Estimates, from a fitted model

Columns: ML-estimated average volume per atom [Å³]; ML-estimated shear modulus [GPa]; ML-estimated compression modulus [GPa]; ML-estimated Debye temperature [K]; ML-estimated thermal conductivity κ [W m⁻¹ K⁻¹]
SrEu2(ZnO3)2 13.4, 56, 124, 370, 3.53
CeSbS0.4Se1.6Br2 29, 14.1, 27.4, 170, 0.54
MgSe2O6F2 14.2, 18.6, 25.9, 300, 2.59
Sb2CrS6 22, 21.4, 31.9, 240, 1.74
Ir-Lu-Sn compound Ir4Lu5Sn10 22, 47.2, 111, 230, 12.1
Na3.6Cu2.4H15C6S5N 12.5, 8.1, 15.0, 280, 1.40
Rb2PdC2Cl2O4 21, 7.8, 15.9, 180, 1.25
CsMoSb3O11 14.6, 50.0, 90, 370, 2.33